Surrogate-model predictions

rhombohedral SbI3(0001) on top of rhombohedral RbNdS2(0001) by surrogate r²SCAN+rVV10 → W_sep 0.28 J/m²
tetragonal V3B2(100) on top of tetragonal AgGaS2(101) by surrogate r²SCAN+rVV10 (remark: this method failed a lab check: work of separation) → W_sep 3.04 J/m²
Hf(0001) on Mo-ended SrMoO3(001) (cubic perovskite structure) by surrogate r²SCAN+rVV10 (remark: this method has passed no lab check, and failed one on pairs that react) → W_sep 3.79 J/m²
hexagonal MgB2(10-11) on top of orthorhombic BaSi2O5(100) by surrogate r²SCAN+rVV10 (remark: this method failed a lab check: work of separation) → W_sep 0.39 J/m²
hexagonal Ru(0001) on top of cubic ZrRu(100) by surrogate r²SCAN+rVV10 → W_sep 4.69 J/m²
pyrite-type PdAs2(110) on top of bcc Li(110) by surrogate r²SCAN+rVV10 → W_sep 2.29 J/m²
Ce(111) in contact with Al-terminated V2AlC(0001) by surrogate r²SCAN+rVV10 (remark: this method has passed no lab check, and failed one on pairs that react) → W_sep 2.63 J/m²
orthorhombic Ca2Si(100) on top of cubic RuSi(100) by surrogate r²SCAN+rVV10 → W_sep 2.24 J/m²
AlB2-type ThNi2(10-10) on top of tetragonal AgIn5Se8(001) by surrogate r²SCAN+rVV10 (remark: this method failed a lab check: work of separation) → W_sep 1.94 J/m²
Ti(0001) in contact with B2O3(01−11) by surrogate r²SCAN+rVV10 (remark: this method failed a lab check: a work of adhesion's change between two substrates) → W_sep 1.38 J/m²
Au(111) in contact with V2C(111) by surrogate r²SCAN+rVV10 (remark: this method has passed no lab check, and failed one on pairs that react) → W_sep 2.91 J/m²
I4/mcm CoSn2(110) on Pm-3m Pd3Sn(100) by surrogate r²SCAN+rVV10 → W_sep 2.98 J/m²
tetragonal HfO2(100) on top of chalcopyrite CuBS2(101) by surrogate r²SCAN+rVV10 → W_sep 1.01 J/m²
cubic Pd3Sn(100) on top of tetragonal BaTiO3(100) by surrogate r²SCAN+rVV10 (remark: this method failed a lab check: work of separation) → W_sep 1.91 J/m²
Cmcm YGe3(010) on Pm-3m KTaO3(110) by surrogate r²SCAN+rVV10 (remark: this method failed a lab check: work of separation) → W_sep 1.71 J/m²
fcc Pt(100) on top of chalcopyrite CuInTe2(103) by surrogate r²SCAN+rVV10 (remark: this method failed a lab check: work of separation) → W_sep 2.64 J/m²
R-3m NaHoS2(10-14) on I-42d ZnSnAs2(110) by surrogate r²SCAN+rVV10 → W_sep 0.58 J/m²
thortveitite-type In2Si2O7(010) on top of cubic NaF(100) by surrogate r²SCAN+rVV10 → W_sep 0.93 J/m²
tetragonal Cr5B3(001) on top of CsCl-type YbIn(110) by surrogate r²SCAN+rVV10 → W_sep 3.18 J/m²
monoclinic Nb2Se3(10-1) on top of cubic Rb2O(100) by surrogate r²SCAN+rVV10 (remark: this method failed a lab check: work of separation) → W_sep 0.46 J/m²
CrB-type TaB(010) on top of orthorhombic FeB(110) by surrogate r²SCAN+rVV10 → W_sep 4.75 J/m²
C15 YPt2(110) on top of orthorhombic LaFeO3(100) by surrogate r²SCAN+rVV10 (remark: this method failed a lab check: work of separation) → W_sep 2.13 J/m²
hexagonal Pt2B(0001) on top of hexagonal Si3N4(10-10) by surrogate r²SCAN+rVV10 (remark: this method failed a lab check: work of separation) → W_sep 2.49 J/m²
R-3m LiPb(01-12) on Fm-3m AcH2(110) by surrogate r²SCAN+rVV10 → W_sep 1.03 J/m²
NaTl-type LiGa(110) on top of chalcopyrite AgAlTe2(110) by surrogate r²SCAN+rVV10 (remark: this method failed a lab check: work of separation) → W_sep 0.99 J/m²
α-Ti3AlC2(0001) on top of cubic KMnF3(111) by surrogate r²SCAN+rVV10 (remark: this method failed a lab check: work of separation) → W_sep 2.61 J/m²
bcc Nb(100) on top of pyrochlore La2Sn2O7(100) by surrogate r²SCAN+rVV10 (remark: this method failed a lab check: work of separation) → W_sep 3.04 J/m²
cubic ScAl3(110) on top of hexagonal ZrB2(11-20) by surrogate r²SCAN+rVV10 → W_sep 3.34 J/m²
β-In2S3(001) on top of tetragonal Ba4Sb2O(001) by surrogate r²SCAN+rVV10 → W_sep 0.87 J/m²
orthorhombic PtSi(100) on top of orthorhombic Mo2C(101) by surrogate r²SCAN+rVV10 → W_sep 4.06 J/m²
R-3m KLaTe2(0001) on R-3m RbDyS2(0001) by surrogate r²SCAN+rVV10 → W_sep 0.75 J/m²
tetragonal CdSnAs2(110) on top of cubic InAs(110) by surrogate r²SCAN+rVV10 → W_sep 1.34 J/m²